Surrogate-model predictions

surrogate HSE06 predicts that the Se_O-Vac_O complex in m-HfO₂ (remark: shallow levels aren't counted) has an ε(0/−1) − Ev of 5.26 eV. ML-HSE06 predicts that the La_Ga-O_N complex in wurtzite GaN (No. 186) has a pair binding energy (positive if bound) for neutral pair from neutral constituents of 0.56 eV. estimated HSE06 predicts that the I_O-Lu_Al complex in alpha-Al₂O₃ has a pair binding energy (positive if bound) for (I_O-Lu_Al)• from I_O• + Lu_Al× of 0.42 eV. estimated HSE06 predicts that Ag on C's site next to P on Si's site in 4H-SiC (P63mc) (remark: shallow levels aren't counted) has an ε(+1/0) − Ev of 0.94 eV. ML-estimated HSE06 gives the La_Ga-Sn_Ga complex in β-Ga₂O₃ (No. 12) (remark: shallow levels aren't counted) an ε(+2/+1) − Ev of 0.32 eV. ML-r²SCAN predicts that Ni migration by the interstitial mechanism in ZrO2 (P42/nmc) (tetragonal, charge +2) has a migration barrier of 2.31 eV. surrogate HSE06 gives Mg on B's site next to P on N's site in h-BN (P63/mmc) a pair binding energy (positive if bound) for neutral pair from neutral constituents of 1.41 eV. ML-HSE06 predicts that the Ba_Zr-La_Zr complex in ordered Hf₀.₅Zr₀.₅O₂ (No. 7) (ordered arrangement of the alloy atoms) has a pair binding energy (positive if bound) for neutral pair from neutral constituents of 0.32 eV. surrogate HSE06 gives Fe on Al's site next to Ga on Al's site in wurtzite AlN (P63mc) (remark: shallow levels aren't counted) an Ec − ε(0/−1) of 2.21 eV. ML-HSE06 predicts that Cu migration by the vacancy mechanism in Si (Fd-3m) (diamond-cubic, on Si's site, paired with a vacancy of Si, charge +1) has a migration barrier of 1.13 eV.